* Pb₃Y electrode on amorphous ZrO₂: ML-DFT (r2SCAN) (remark: a learned potential made the glass; this method failed a lab check) Φ_m,eff 3.7 eV